YRh contact to Cd₂SeTe(110)
functional: ML-r2SCAN meta-GGA
interfacial energy γ: -0.57 J m-2

CaSiP2 (R-3m)
functional: ML-r2SCAN+rVV10
shear modulus G: 44.0 GPa

amorphous ErBO₃/GaN insulator-semiconductor interface
functional: ML-r2SCAN with hybrid band edges
remark: a learned potential made the glass; this method failed a lab check; 4f levels left out
electron barrier height: 2.79 eV

amorphous Se-Sb-Ge-Te (20 at.% Sb, 10 at.% Ge and 10 at.% Te, balance Se)
functional: ML-r2SCAN meta-GGA
remark: a learned potential made the glass
ε(0): 18.3

AgNaHgSnTe₄ (I4̄, no. 82), Hg_Ag
functional: ML-r2SCAN with HSE06 band edges
remark: further charges may be stable
trap level E_t − E_v (+/0): 0.90 eV

Na₂PtO₂(001)/CaWO₄(001) heterostructure, lattice match 2
functional: ML-r2SCAN+rVV10 with HSE06 band edges
VBM of Na₂PtO₂ relative to CaWO₄: 3.95 eV

Cs₃YBiSb (Pccm, no. 49), Sn_Sb, in the growth that favours it most
functional: ML-r2SCAN+rVV10 with HSE06 band edges
remark: further charges may be stable
midgap formation energy: 0.57 eV

SrMgNi(PO₄)₂ (P1̄, no. 2)
functional: ML-r2SCAN+U
remark: without LO-TO splitting
highest phonon wavenumber at q = 0 (without LO–TO splitting): 1149 cm-1

Zn(0001) bonded to YVO₄(100)
functional: ML-r2SCAN+rVV10 with HSE06 band edges
Schottky barrier to the conduction band: 0.29 eV

MnPdMoO₆ (P321, no. 150)
functional: ML-r2SCAN meta-GGA
optical dielectric constant calculated with r2SCAN: 12.3

interface of KNbO₃ with BaTi₀.₇₅Zr₀.₂₅O₃, (001) orientation, at the in-plane lattice constant of Ca₀.₅Pb₀.₅HfO₃
functional: an ML model of a dielectric-dependent hybrid + spin-orbit coupling
remark: this method failed a lab check
CBM of BaZr₀.₂₅Ti₀.₇₅O₃ relative to KNbO₃: 0.42 eV

amorphous Si69La31 oxynitride with 20% N
functional: an ML model of a learned potential
mass per unit volume: 3.89 g/cm3

PdSi contact to InP(110)
functional: ML-r2SCAN meta-GGA
interfacial energy γ: 0.70 J m-2

YBi₂Se₂SI₃ (P2₁/m, no. 11)
functional: ML-r2SCAN+rVV10
shear modulus G: 11.2 GPa

interface of Mg₀.₅₆₂₅Cd₀.₄₃₇₅Se with In₀.₁₈₇₅Al₀.₈₁₂₅P₀.₂₅Sb₀.₇₅, (001) orientation, at the in-plane lattice constant of InAs₀.₄₃₇₅P₀.₅₆₂₅
functional: ML-HSE06 + spin-orbit coupling
remark: this method failed a lab check
CBM of In₀.₁₈₇₅Al₀.₈₁₂₅P₀.₂₅Sb₀.₇₅ relative to Cd₀.₄₃₇₅Mg₀.₅₆₂₅Se: 0.57 eV

Pu₂Nb₂TlNiPS₅ (Amm2, no. 38)
functional: ML-r2SCAN meta-GGA
E_f: -1.33 eV atom⁻¹

P63/mmc NiAs(10-11) on Amm2 BaTiO3(010)
functional: ML-r2SCAN+rVV10 with HSE06 band edges
remark: this method failed a lab check
Schottky barrier to the conduction band: 0.28 eV

PtIn₂(111)/SrIn₂P₂(0001) interface
functional: ML-r2SCAN+rVV10 with HSE06 band edges
remark: this method failed a lab check
Schottky barrier to the conduction band: 0.99 eV

Ta₂Si contact to c-BN(001)
functional: ML-r2SCAN with HSE06 band edges
remark: this method failed a lab check
Schottky barrier to the conduction band: 3.04 eV

interface of In₀.₅Al₀.₁₈₇₅Ga₀.₃₁₂₅As with Ga₀.₁₈₇₅In₀.₈₁₂₅P, (001) orientation, at the in-plane lattice constant of GaAs
functional: ML-HSE06 + spin-orbit coupling
remark: this method failed a lab check
CBM of In₀.₈₁₂₅Ga₀.₁₈₇₅P relative to In₀.₅Al₀.₁₈₇₅Ga₀.₃₁₂₅As: 0.11 eV

Rb₂VF₆ (Immm, no. 71)
functional: ML-r2SCAN+U and HSE06
static dielectric constant: 5.61

Li₆Eu₃Si₃B₄Se₁₈ (P1̄, no. 2)
functional: ML-r2SCAN meta-GGA
average linear thermal expansivity at room temperature: 17.8 ppm/°C

Ti₃MnB₈ (P6/mmm, no. 191), Ti and Mn on each other's sites, charge: 0
functional: ML-r2SCAN meta-GGA
swap energy ΔE_swap for two nearby atoms: 0.52 eV

amorphous Pb₀.₅₄Ga₀.₄₆O₁.₂₃
functional: ML-r2SCAN+rVV10
remark: a learned potential made the glass
formation energy per atom: -1.61 eV atom⁻¹